trigonal MgO2H2(0001)/cubic Cu3NbSe4(100) stack; ML-r²SCAN+rVV10 with HSE06 band edges; valence offset (film less substrate): -1.76 eV
YInO3–PbTiO3 heterointerface, coherently strained to (001)-oriented K0.5Na0.5NbO3; an ML model of a dielectric-dependent hybrid + SOC (remark: this method failed a lab check); hole barrier from the first layer into the second: -1.00 eV